# Properties predicted by machine learning for known or invented materials

Calculations on Ga3TiNb3N8 in R-3m with ML-r²SCAN yield an imaginary dielectric function ε_2 (interband only) at 3 eV of 9.6. With ML-r²SCAN, we obtain for Mg3Ru2B3 in P-62m, #189 an imaginary dielectric function ε_2 (interband only) at 3 eV of 13.1. With ML-r²SCAN, we obtain for Ru2WN in Ama2 an imaginary dielectric function ε_2 (interband only) at 3 eV of 29.4. With ML-r²SCAN, we obtain for ThNi2Al3 in P6/mmm an imaginary dielectric function ε_2 (interband only) at 3 eV of 13.1. Calculations on LaZnInCo2 in I4/mmm, #139 with ML-r²SCAN yield an imaginary dielectric function ε_2 (interband only) at 3 eV of 12.2. Calculations on CaY3Rh8 in R3m with ML-r²SCAN yield an imaginary dielectric function ε_2 (interband only) at 3 eV of 13.1. With ML-r²SCAN, we obtain for Zr4AgC2As in P-6m2, #187 an imaginary dielectric function ε_2 (interband only) at 3 eV of 13.2. Calculations on Mg3Al2Ga3 in P-62m, #189 with ML-r²SCAN yield an imaginary dielectric function ε_2 (interband only) at 3 eV of 10.0. Calculations on trinickel boride in I4/mmm, #139 with ML-r²SCAN yield an imaginary dielectric function ε_2 (interband only) at 3 eV of 10.3. With ML-r²SCAN, we obtain for Ho3Al4VNiP in P-1, #2 an imaginary dielectric function ε_2 (interband only) at 3 eV of 14.7. Calculations on Ti6IrSe2 in P-62m, #189 with ML-r²SCAN yield an imaginary dielectric function ε_2 (interband only) at 3 eV of 15.9. With ML-r²SCAN, we obtain for YTiPdAg in F-43m, #216 an imaginary dielectric function ε_2 (interband only) at 3 eV of 7.34. With ML-r²SCAN, we obtain for MgSc24Zn20Sn3 in P-42m an imaginary dielectric function ε_2 (interband only) at 3 eV of 11.4. Calculations on A15 Nb3Sb with ML-r²SCAN yield an imaginary dielectric function ε_2 (interband only) at 3 eV of 21.5. With ML-r²SCAN, we obtain for TiCu6 in P63/mmc an imaginary dielectric function ε_2 (interband only) at 3 eV of 15.0. Calculations on Mn6RhS8 in P-43m, #215 with ML-r²SCAN yield an imaginary dielectric function ε_2 (interband only) at 3 eV of 5.12.